Predictions of a model fitted to DFT for known or invented materials.

Calculations on Ba2 Cr1 O4 (I4/mmm, #139) with ML-DFT (r2SCAN) yield a transverse sound speed of 2.99 km/s.